Machine-learning estimates, not calculations

ML-estimated HSE06 predicts that the interstitial Sb atom [+1] in orthorhombic YF3 has a migration barrier of 0.87 eV.

ML-r2SCAN gives Co migration by the interstitial mechanism in GaP (F-43m) (zinc-blende, charge 0) an energy barrier for diffusion (excluding formation) of 0.42 eV.

surrogate HSE06 predicts that mobile interstitial Mo with charge +3 in ZnSe (F-43m) (zinc-blende) has a long-range migration barrier of 1.41 eV.

estimated HSE06 gives Br_i in the -1 charge state in La2O3 (hexagonal) a migration barrier of 0.84 eV.